Machine-learning estimates, not calculations

Fm-3m LaMg3(110) on Fm-3m Ir2P(110) | ML-predicted r2SCAN+rVV10 | work of separation 3.48 J/m²